Machine-learning estimates, not calculations

Task: estimate the ML-predicted r2SCAN+rVV10 result for the P63/mmc Zr (0001)/P41212 SiO2 (100) interface (remark: this method failed a lab check: work of separation).
Answer: work of separation 2.98 J/m²

Task: estimate the ML-predicted r2SCAN+rVV10 result for the Fm-3m Rh (111)/Fm-3m Cs2TeBr6 (111) interface (remark: this method failed a lab check: work of separation).
Answer: work of separation 0.56 J/m²